These calculated values have been blurred a little, so none is exact

With approximate HSE06, we obtain for a N atom occupying an O site in o-HfO2 (Pca21) (remark: the host may rearrange around N_O(+5); N_O(+5) may not be converged) a +5/+3 level relative to the VBM of 0.78 eV.